Machine-learning estimates, not calculations

Q: What does surrogate HSE06 give for Ag on Ga's site next to Mn on Ga's site in wurtzite GaN (P63mc) (remark: shallow levels aren't counted)?
A: The CBM-referenced depth of ε(+1/0) is 2.47 eV.

Q: What does ML-estimated HSE06 give for the Ga_As-I_As complex in zinc-blende GaAs (remark: shallow levels aren't counted)?
A: The E_C − ε(+1/0) is 1.09 eV.

Task: estimate the estimated HSE06 result for Fe on Al's site next to a vacancy of N in wurtzite AlN (remark: shallow levels aren't counted).
Answer: E_C − ε(+2/+1) 4.44 eV